# Neural-network predictions for materials that may not exist

NdRhWO6 in #149 by ML-r2SCAN (remark: without LO-TO splitting) → highest-frequency Γ mode without LO–TO splitting 785 1/cm